Machine-learning estimates, not calculations

Within ML-estimated HSE06, the F interstitial next to Al occupying one Ti site in anatase TiO2 (I41/amd) is found to have a binding energy for all-neutral constituents of 0.71 eV. Se at a Si site beside Ag in place of one Si atom in diamond cubic Si (Fd-3m) was studied in ML-predicted HSE06, where its defect-pair binding energy for Ag_Si(-1) + Se_Si(+1) → Ag_Si–Se_Si(0) equals 2.13 eV. Within ML-estimated HSE06, the C_i-H_i complex in monoclinic HfO2 (P21/c) is found to have a binding energy (positive if they attract) (C_i(-2) + H_i(+1) → C_i–H_i(-1)) of 1.85 eV. Be at a site normally held by Si with Ca at a site normally held by Si as its nearest neighbour in sinoite (Si2N2O) was studied in ML-predicted HSE06, where its energy released by the reaction Be_Si(-2) + Ca_Si(-2) → Be_Si–Ca_Si(-4) equals -2.03 eV. The F_O substitutional defect adjacent to an extra Li atom between lattice sites in bixbyite Sc2O3 was studied in surrogate HSE06, where its E_B (neutral) equals 0.86 eV. Within surrogate HSE06, Sb on the Ge site beside Hf in place of one Ge atom in germanium is found to have a binding energy for E_F pinned at the valence band's top of 0.13 eV. Within ML-predicted HSE06, a nearest-neighbor pair of an O_i interstitial and Mg in place of one C atom in zinc-blende SiC is found to have a binding energy (Fermi level at the conduction band's bottom) of 0.72 eV. Within ML-estimated HSE06, a single K interstitial next to one Na atom in place of a host La atom in hexagonal La2O3 (P-3m1) is found to have a binding energy (positive if they attract) (between neutral defects) of 4.55 eV. Within surrogate HSE06, one Re atom in place of a host Ga atom directly beside the Zr-on-Ga substitution in β-Ga2O3 (C2/m) is found to have a pair binding energy at total charge +2 of -0.28 eV. The 1NN complex of the O_i defect with interstitial Ga in wurtzite GaN (P63mc) was studied in ML-estimated HSE06, where its pair binding energy (Ga_i(+1) + O_i(0) → Ga_i–O_i(+1)) equals 2.7 eV. Within surrogate HSE06, a single Be atom replacing Hf as a nearest neighbour of Ta substituting for Hf in HfZrO4 (Pc) (an ordered alloy) is found to have a binding energy associated with Be_Hf(-2) + Ta_Hf(-1) → Be_Hf–Ta_Hf(-3) of -0.05 eV. Within ML-HSE06, the Zn_In-Ni_i pair in c-In2O3 is found to have a binding energy at E_F = mid-gap of 1.54 eV. Ti on the Al site beside substitutional As on the Al sublattice in wurtzite AlN was studied in surrogate HSE06, where its binding energy of the complex formed via As_Al(0) + Ti_Al(-1) → As_Al–Ti_Al(-1) equals 0.79 eV. Within ML-HSE06, substitutional Zn on the Al sublattice beside a Sc_Al substitution in rhombohedral LaAlO3 is found to have a binding energy (positive if they attract) (Fermi level at mid-gap) of 0.05 eV. Cl on O's site next to Si on Y's site in bixbyite Y2O3 was studied in ML-HSE06, where its binding energy of the complex formed via Cl_O(0) + Si_Y(-1) → Cl_O–Si_Y(-1) equals 1.54 eV. Within surrogate HSE06, a single O interstitial immediately neighbouring the Be-on-Al substitution in α-Al2O3 (R-3c) is found to have a binding energy of the pair in charge state 0 of 1.55 eV. An empty Ga lattice site as a nearest neighbour of a single Se atom replacing As in zinc-blende GaAs was studied in estimated HSE06, where its binding energy (positive if they attract) (Se_As(+1) + v_Ga(-2) → Se_As–v_Ga(-1)) equals 1.17 eV. N on O's site next to interstitial O in monoclinic ZrO2 (P21/c) was studied in surrogate HSE06, where its energy gain upon N_O(+2) + O_i(0) → N_O–O_i(+2) equals 2.37 eV. An extra, interstitial F atom beside Y on the Si site in α-quartz SiO2 (P3221) was studied in ML-estimated HSE06, where its pair binding energy (Y_Si(0) + F_i(+1) → Y_Si–F_i(+1)) equals 1.87 eV. The Li_i-Na_i complex in bulk hexagonal BN was studied in ML-predicted HSE06, where its reaction energy gain for Li_i(-1) + Na_i(+1) → Li_i–Na_i(0) equals 2.46 eV. Within surrogate HSE06, the Zn_i defect and one Ca atom in place of a host Zn atom side by side in wurtzite ZnO is found to have a binding energy with pair and constituents neutral of 0.46 eV. Within ML-predicted HSE06, C on P's site next to Cu on In's site in zinc-blende InP is found to have a binding energy (positive if they attract) (C_P(-1) + Cu_In(-1) → C_P–Cu_In(-2)) of -0.27 eV. A nearest-neighbor pair of a Na atom at an interstitial site and Al substituting for Zn in zinc-blende ZnTe was studied in surrogate HSE06, where its defect-pair binding energy for Al_Zn(+1) + Na_i(+1) + 2 e⁻ → Al_Zn–Na_i(0) equals -0.12 eV. Within estimated HSE06, Al on the Ga site paired with Ta at a Ga site in 3C-GaP is found to have a complex binding energy with E_F at mid-gap of 0.02 eV.